Machine-learning estimates, not calculations

crystal; functional; remark; work of separation [J/m²]
hexagonal Ti₂AlC (0001)/rhombohedral MgPSe₃ (0001) stack; ML-estimated r²SCAN+rVV10; this method failed a lab check: work of separation; 3.26
P4/mmm MnPt(101) on R-3m NaLuS2(0001); ML-estimated r²SCAN+rVV10; this method failed a lab check: work of separation; 0.44
Fd-3m MgIn2S4(100) on P4/nmm SnO(001); ML-estimated r²SCAN+rVV10; -; 0.28
cubic BaMoO₃ (111)/hexagonal NiSb (101̄0) stack; ML-estimated r²SCAN+rVV10; -; 1.62
Pm-3m VTc(100) on P4/mbm YB4(100); ML-estimated r²SCAN+rVV10; -; 3.17
hexagonal Y₅Ge₃ (0001)/trigonal La₂O₂S (0001) stack; ML-estimated r²SCAN+rVV10; this method failed a lab check: work of separation; 1.4
orthorhombic Pt₂Ge₃ (100)/hexagonal Mg (0001) stack; ML-estimated r²SCAN+rVV10; -; 2.3
tetragonal AlInP₂ (112) [zincblende (110)]/cubic LiBr (100) stack; ML-estimated r²SCAN+rVV10; -; 0.27
Fm-3m VN(100) on P-6m2 MoP(0001); ML-estimated r²SCAN+rVV10; -; 3.73
Immm Li2PdO2(011) on C2/m BaBiO3(10-1); ML-estimated r²SCAN+rVV10; -; 0.92
Cmce Ga(111) on P-6m2 NbN(10-12); ML-estimated r²SCAN+rVV10; -; 3.32
cubic Nb₃Sn (111)/orthorhombic Bi₂O₂S (110) stack; ML-estimated r²SCAN+rVV10; this method failed a lab check: work of separation; 2.76